Neural-network predictions for materials that may not exist.

AgBaGaF6 (P-31c, trigonal) was studied in ML-r2SCAN shifted to the HSE06 gap, where its estimated E_onset − E_g equals 1.289 eV.
lanthanum vanadate (LaVO4) (I41/amd, tetragonal) was studied in ML-r2SCAN+U shifted to the HSE06 gap, where its estimated E_onset − E_g equals 0.326 eV.
Within ML-r2SCAN+rVV10 shifted to the HSE06 gap, CuZnAlTe3 (Cm) is found to have an estimated E_onset − E_g of 0.169 eV.
Cs4Ru6Se13 (C2/c, monoclinic) was studied in ML-r2SCAN+rVV10 shifted to the HSE06 gap, where its estimated E_onset − E_g equals 0.093 eV.
Within ML-r2SCAN shifted to the HSE06 gap, Rb2ZrZnO4 (I-4, tetragonal) is found to have an estimated E_onset − E_g of 0.433 eV.
K2ScSi4O10F (I4/m, tetragonal) was studied in ML-r2SCAN shifted to the HSE06 gap, where its estimated E_onset − E_g equals 0.652 eV.
Within ML-r2SCAN shifted to the HSE06 gap, BeB4O6(OH)2 (P21, monoclinic) is found to have an estimated E_onset − E_g of 0.434 eV.
Within ML-r2SCAN shifted to the HSE06 gap, trisodium vanadate (Na3VO4) (P-43n, cubic) is found to have an estimated E_onset − E_g of 0.057 eV.
K2LaWO4(AsO4) (Ibca, orthorhombic) was studied in ML-r2SCAN shifted to the HSE06 gap + SOC, where its estimated E_onset − E_g equals 0.115 eV.
SrAuO2 (C2/m, monoclinic) was studied in ML-r2SCAN shifted to the HSE06 gap, where its estimated E_onset − E_g equals 0.259 eV.
Within ML-r2SCAN shifted to the HSE06 gap, LaZnGeB3O9 (P21/c, monoclinic) is found to have an estimated E_onset − E_g of 0.293 eV.
Ag2ZnI4 (I-42m) was studied in ML-r2SCAN+rVV10 shifted to the HSE06 gap, where its estimated E_onset − E_g equals 0.024 eV.